{"compound": "BaCaSn", "space_group": "Pnma, No. 62", "system": "at 300 K", "method": "ML-r²SCAN", "isotopically pure lattice thermal conductivity [W/(m K)]": 1.7}
{"compound": "NiNaF6", "space_group": "R-3", "system": "at 300 K", "method": "ML-r2SCAN+U", "isotopically pure lattice thermal conductivity [W/(m K)]": 1.8}
{"compound": "BaGe2PN5", "space_group": "P212121", "system": "temperature: 300", "method": "ML-r²SCAN", "mean lattice thermal conductivity with one isotope of each element at 300 K by the Boltzmann equation in r2SCAN [W/(m K)]": 5}
{"compound": "CaB2Bi2O7", "space_group": "R32, No. 155", "method": "ML-r²SCAN", "mean lattice thermal conductivity with one isotope of each element at 300 K by the Boltzmann equation in r2SCAN [W/(m K)]": 1.7}
{"compound": "SmY3As3PO16", "space_group": "P-1, No. 2", "method": "ML-r²SCAN", "mean lattice thermal conductivity with one isotope of each element at 300 K by the Boltzmann equation in r2SCAN [W/(m K)]": 2.1}
{"compound": "LaCdAlTe3", "space_group": "Cm, No. 8", "method": "ML-r2SCAN+rVV10", "mean lattice thermal conductivity with one isotope of each element at 300 K by the Boltzmann equation in r2SCAN [W/(m K)]": 1.5}
{"compound": "CeO(SeO4)", "space_group": "C2/c, No. 15", "system": "at 300 K", "method": "ML-r²SCAN", "isotopically pure lattice thermal conductivity [W/(m K)]": 2.1}
{"compound": "Sr8Ti2Ge2O17", "space_group": "Cm", "system": "temperature: 300", "method": "ML-r²SCAN", "mean lattice thermal conductivity with one isotope of each element at 300 K by the Boltzmann equation in r2SCAN [W/(m K)]": 1.5}
{"compound": "SiSn2Mo2Se9S", "space_group": "P-6m2, No. 187", "system": "temperature: 300", "method": "ML-r2SCAN+rVV10", "mean lattice thermal conductivity with one isotope of each element at 300 K by the Boltzmann equation in r2SCAN [W/(m K)]": 12}
{"compound": "Al2Te5", "space_group": "C2/m", "system": "at 300 K", "method": "ML-r2SCAN+rVV10", "isotopically pure lattice thermal conductivity [W/(m K)]": 3.1}
{"compound": "Zn2Ge2As3P", "space_group": "C2, No. 5", "method": "ML-r²SCAN", "mean lattice thermal conductivity with one isotope of each element at 300 K by the Boltzmann equation in r2SCAN [W/(m K)]": 21}
{"compound": "Na3CuI4", "space_group": "Pmn21", "method": "ML-r²SCAN", "mean lattice thermal conductivity with one isotope of each element at 300 K by the Boltzmann equation in r2SCAN [W/(m K)]": 0.5}
{"compound": "AgZn6AlTe2S6", "space_group": "Cm, No. 8", "method": "ML-r²SCAN", "mean lattice thermal conductivity with one isotope of each element at 300 K by the Boltzmann equation in r2SCAN [W/(m K)]": 4}
{"compound": "Cs2MgSnTe4", "space_group": "I-4", "system": "temperature: 300", "method": "ML-r2SCAN+rVV10", "mean lattice thermal conductivity with one isotope of each element at 300 K by the Boltzmann equation in r2SCAN [W/(m K)]": 0.4}
{"compound": "Mn2Ni6Sn2Te2O23", "space_group": "P1", "system": "at 300 K", "method": "ML-r2SCAN+U", "isotopically pure lattice thermal conductivity [W/(m K)]": 10}
{"compound": "SrCaBr4", "space_group": "P2/c, No. 13", "system": "temperature: 300", "method": "ML-r²SCAN", "mean lattice thermal conductivity with one isotope of each element at 300 K by the Boltzmann equation in r2SCAN [W/(m K)]": 0.8}
{"compound": "NaZn2GaTe4", "space_group": "P-1, No. 2", "method": "ML-r2SCAN+rVV10", "mean lattice thermal conductivity with one isotope of each element at 300 K by the Boltzmann equation in r2SCAN [W/(m K)]": 1.1}
{"compound": "alpha-NaCuPO4", "system": "at 300 K", "method": "ML-r²SCAN", "isotopically pure lattice thermal conductivity [W/(m K)]": 1.9}
{"compound": "SrTeCl4", "space_group": "I41/a, No. 88", "method": "ML-r2SCAN+rVV10", "mean lattice thermal conductivity with one isotope of each element at 300 K by the Boltzmann equation in r2SCAN [W/(m K)]": 0.8}
{"compound": "Be3SiAs2Te2", "space_group": "P-4m2, No. 115", "system": "temperature: 300", "method": "ML-r²SCAN", "mean lattice thermal conductivity with one isotope of each element at 300 K by the Boltzmann equation in r2SCAN [W/(m K)]": 83}
{"compound": "Ba3SrSiO11", "space_group": "P4122, No. 91", "system": "at 300 K", "method": "ML-r²SCAN", "isotopically pure lattice thermal conductivity [W/(m K)]": 1.4}
{"compound": "CsMgScSe2S", "space_group": "P-1, No. 2", "system": "at 300 K", "method": "ML-r2SCAN+rVV10", "isotopically pure lattice thermal conductivity [W/(m K)]": 1.3}
{"compound": "La2Y3Tl5Te10", "space_group": "R-3m", "method": "ML-r2SCAN+rVV10", "mean lattice thermal conductivity with one isotope of each element at 300 K by the Boltzmann equation in r2SCAN [W/(m K)]": 0.8}
{"compound": "Sc12Te2SeS15", "space_group": "C2/m", "system": "at 300 K", "method": "ML-r²SCAN", "isotopically pure lattice thermal conductivity [W/(m K)]": 4}
{"compound": "C6H8N12Zn", "space_group": "P-1, No. 2", "system": "at 300 K", "method": "ML-r²SCAN", "isotopically pure lattice thermal conductivity [W/(m K)]": 1.6}
{"compound": "Ca2Ta2InGeO10", "space_group": "P21/c", "method": "ML-r²SCAN", "mean lattice thermal conductivity with one isotope of each element at 300 K by the Boltzmann equation in r2SCAN [W/(m K)]": 2.6}
{"compound": "Ag2MnZrS4", "space_group": "I-42m, No. 121", "system": "at 300 K", "method": "ML-r²SCAN", "isotopically pure lattice thermal conductivity [W/(m K)]": 0.8}
{"compound": "Cs2CuNbSe4", "space_group": "Fddd", "system": "at 300 K", "method": "ML-r2SCAN+rVV10", "isotopically pure lattice thermal conductivity [W/(m K)]": 0.7}
{"compound": "Na2CuVSe2S2", "space_group": "P2, No. 3", "system": "temperature: 300", "method": "ML-r²SCAN", "mean lattice thermal conductivity with one isotope of each element at 300 K by the Boltzmann equation in r2SCAN [W/(m K)]": 0.7}
{"compound": "LiAg2VO4", "space_group": "P2/c, No. 13", "system": "at 300 K", "method": "ML-r²SCAN", "isotopically pure lattice thermal conductivity [W/(m K)]": 2.3}
{"compound": "SrCr2O4(PO4)2", "space_group": "P21/c, No. 14", "system": "at 300 K", "method": "ML-r²SCAN", "isotopically pure lattice thermal conductivity [W/(m K)]": 1.4}
{"compound": "K4La3CeSe8", "space_group": "Pm, No. 6", "system": "at 300 K", "method": "ML-r2SCAN+rVV10", "isotopically pure lattice thermal conductivity [W/(m K)]": 2.2}